ML-DFT (r2SCAN) predicts that Mg6Mn5Cu9S20 [#13] has a d ln μ/d ln V of the magnetic moment μ of 0.3.
ML-DFT (r2SCAN) gives Ni7Pt4 [#2] a R at λ = 650 nm of 71 %.
ML-DFT (r2SCAN) predicts that La4Al3Zn4In2Ag3Ru4 [#160] has an interband imaginary permittivity ε″ at 2 eV of 19.
ML-r2SCAN+rVV10 shifted to the HSE06 gap predicts that CsRbSiAsAt [#160] has a birefringence at a wavelength of 589 nm of 0.5.
ML-DFT (r2SCAN) gives Ca3Zn2Sb [#2] a reflectance at the dip of 39 %.
ML-r2SCAN shifted to the HSE06 gap predicts that Gd2CB2O8 [Pbcn] has a V_d of 79.
ML-r2SCAN+rVV10 gives C5H8FNO2 [P212121] a total magnetic moment per atom of 0.00 μ_B/atom.
ML-r2SCAN+U gives NaV3O7 [#5] a density of states effective mass for electrons of 6 m_0.